These calculated values have been blurred a little, so none is exact

## zircon (ZrSiO₄), interstitial hydrogen adjacent to a zirconium vacancy
approximate hybrid DFT (HSE06) results
trap level Et − Ev (-/3-): 1.9 eV

## zinc-blende SiGe, arsenic atom occupying a silicon lattice site adjacent to an arsenic atom occupying a silicon lattice site, atomically ordered alloy
approximate hybrid DFT (HSE06) results
remark: As_Si–As_Si can rearrange into a lower defect
binding energy Eb (positive if bound) for As_Si• + As_Si• + e⁻ ⇌ (As_Si-As_Si)•: 0.01 eV

## wurtzite GaN in P63mc, Cd on Ga's site next to S on N's site
approximate hybrid DFT (HSE06) results
binding energy Eb (positive if bound) for Cd_Ga′ + S_N• ⇌ (Cd_Ga-S_N)×: 0.28 eV

## diamond-cubic Ge, silicon on a lattice site adjacent to bismuth on a lattice site
approximate hybrid DFT (HSE06) results
binding energy Eb (positive if bound) for Bi_Ge• + Si_Ge× ⇌ (Bi_Ge-Si_Ge)•: 0.27 eV

## HfZrO4 in Pc, Y on Zr's site next to a vacancy of O, an ordered alloy
approximate hybrid DFT (HSE06) results
trap level Et − Ev (0/-): 4.49 eV

## bixbyite In₂O₃ in Ia3̄, #206, zinc atom occupying an indium lattice site adjacent to an aluminum atom occupying an indium lattice site
approximate hybrid DFT (HSE06) results
remark: the host may rearrange around Al_In–Zn_In(+1)
trap level Et − Ev (+/0): 0.37 eV

## bulk 2H-WSe₂ in P6₃/mmc, #194, migration of the Cl_Se–V_Se pair, 1+ charge state
approximate hybrid DFT (HSE06) results
ΔEm for migration in the (0 0 1) plane: 3.84 eV

## monoclinic ZrO₂, oxygen vacancy adjacent to a gallium atom occupying a zirconium lattice site
approximate hybrid DFT (HSE06) results
trap depth Ec − Et (2-/3-): 0.17 eV

## beta-Ga2O3 in C2/m, Al on Ga's site next to Zn on Ga's site
approximate hybrid DFT (HSE06) results
binding energy Eb (positive if bound) for Al_Ga× + Zn_Ga• ⇌ (Al_Ga-Zn_Ga)•: 0.15 eV

## HfO₂ in Pca2₁, #29, silicon atom occupying a hafnium lattice site adjacent to a fluorine atom occupying an oxygen lattice site
approximate hybrid DFT (HSE06) results
binding energy Eb (positive if bound) for neutral pair from neutral constituents: 0.67 eV

## hexagonal BN in P6₃/mmc, #194, arsenic interstitial migration, 1- charge state
approximate hybrid DFT (HSE06) results
ΔEm for migration in the (0 0 1) plane: 0.03 eV

## CuAu-I ordered InGaAs2 in P-4m2, Si on In's site next to a vacancy of As, an ordered alloy
approximate hybrid DFT (HSE06) results
remark: the host may rearrange around Si_In–v_As(0)
binding energy Eb (positive if bound) for Si_In• + V_As• + 2 e⁻ ⇌ (Si_In-V_As)×: 0.13 eV

## beta-SiC, interstitial hydrogen adjacent to interstitial hydrogen
approximate hybrid DFT (HSE06) results
trap level Et − Ev (2+/0): 0.37 eV

## corundum Al₂O₃ in R3̄c, #167, palladium interstitial migration, neutral charge state
approximate DFT (r2SCAN) results
ΔEm for migration in the (0 0 1) plane: 1.34 eV

## alpha-quartz SiO2 in P3221, B on Si's site next to interstitial F
approximate hybrid DFT (HSE06) results
remark: B_Si–F_i(-2) is lower with its parts further apart; B_Si–F_i can rearrange into a lower defect; F_i can rearrange into a lower defect
binding energy Eb (positive if bound) for B_Si′ + Fᵢ′ ⇌ (B_Si-Fᵢ)′′: -1.49 eV

## ZB GaAs, arsenic vacancy adjacent to an indium atom occupying a gallium lattice site
approximate hybrid DFT (HSE06) results
remark: v_As can rearrange into a lower defect
binding energy Eb (positive if bound) for neutral pair from neutral constituents: 0.58 eV

## wurtzite BeO in P6₃mc, #186, lithium atom occupying a beryllium lattice site adjacent to a lithium atom occupying a beryllium lattice site
approximate hybrid DFT (HSE06) results
binding energy Eb (positive if bound) for Li_Be× + Li_Be× ⇌ (Li_Be-Li_Be)×: 0.16 eV

## cubic Y2O3 in Ia-3, F on O's site next to Si on Y's site
approximate hybrid DFT (HSE06) results
trap level Et − Ev (0/-): 4.12 eV

## c-Si, interstitial oxygen adjacent to interstitial carbon
approximate hybrid DFT (HSE06) results
binding energy Eb (positive if bound) for Cᵢ• + Oᵢ× ⇌ (Cᵢ-Oᵢ)•: 1.59 eV

## tetragonal SnO, potassium atom occupying a tin lattice site adjacent to a gallium atom occupying a tin lattice site
approximate hybrid DFT (HSE06) results
binding energy Eb (positive if bound) for Ga_Sn• + K_Sn′ ⇌ (Ga_Sn-K_Sn)×: 0.79 eV

## zinc-blende CdTe, phosphorus atom occupying a tellurium lattice site adjacent to a gallium atom occupying a cadmium lattice site
approximate hybrid DFT (HSE06) results
remark: the host may rearrange around P_Te(+1)
binding energy Eb (positive if bound) for Fermi energy at the valence band edge: 0.07 eV

## A-La₂O₃, nitrogen atom occupying an oxygen lattice site adjacent to an aluminum atom occupying a lanthanum lattice site
approximate hybrid DFT (HSE06) results
trap level Et − Ev (2+/-): 2.2 eV

## wurtzite AlN in P63mc, Hf on Al's site next to O on N's site
approximate hybrid DFT (HSE06) results
binding energy Eb (positive if bound) for neutral pair from neutral constituents: 1.27 eV